To the reader: each result here is what a machine-learned model estimates the named functional would give, not a calculation or measurement. Some random noise has been added.

For reference, the ML-predicted HSE06 binding energy (energy released when two neutral defects form a neutral pair) for the Pd_Ga substitutional defect adjacent to Pt at an interstitial site in zinc-blende GaP is 1.13 eV.
System: an interstitial Na atom at the interface between amorphous Lu2O3 and Ge(001) (remark: an idealized interface; a learned potential made the glass); functional: ML-predicted r2SCAN; interfacial segregation energy: -2.31 eV.
For an extra C atom between lattice sites adjacent to an interstitial Li atom in ZnSe (F-43m), we find the ML-predicted HSE06 binding energy (cost of moving the two defects far apart, all species neutral) to be about 1.7 eV.
According to ML-predicted r2SCAN, the relaxed work of separation (cost per unit area of detaching the film, with the impurity on the more favourable face) for an interface holding Cl impurities at 8.0e14 cm⁻² between Cu(111) and baddeleyite-type HfO2(-111) (remark: not checked against measurements) equals about 0.24 J/m2.
According to ML-predicted HSE06, the neutral-pair binding energy (positive when the pair is more stable than its separate neutral parts) for GaSb containing the Bi_Sb substitutional defect and the Mn-on-Ga substitution as nearest neighbours equals about 0.1 eV.
The ML-predicted r2SCAN segregation energy (energy change on moving the dopant from inside the semiconductor to its most stable interface site) for an interstitial Mo atom at the interface of HfN on Si(110) (remark: an idealized interface) is -1.0 eV.
